Estimates, from a fitted model

# ML-estimated formation enthalpy [eV/atom]; ML-estimated bulk modulus [GPa]; ML-estimated Debye temperature θ_D [K]; ML-estimated highest phonon frequency [cm⁻¹]
Rb2Ba6Eu2Zr3O16, -3.3, 89, 330, 670
HfMg3, 0.01, 53, 320, 250
YbScC3, -0.43, 137, 440, 1200
TbOBr, -3.3, 47.8, 240, 490
FeAg2, 0.20, 105, 240, 210
Cu2W3O8, -1.7, 181, 380, 810
Al3Au5, -0.36, 137, 210, 270
ZnWS2O10, -1.7, 41.3, 340, 1300